Surrogate-model predictions

{"compound": "polar orthorhombic HfO2", "system": "single O interstitial in the first coordination shell of a single K interstitial", "method": "ML-estimated HSE06", "remark": "shallow levels aren't counted", "ε(+2/+1) − E_V [eV]": 0.59}
{"compound": "alpha-Al2O3", "space_group": "R-3c", "system": "C on O's site next to a vacancy of Al", "method": "surrogate HSE06", "remark": "shallow levels aren't counted", "energy of the -4/-5 transition above the valence band top [eV]": 5.64}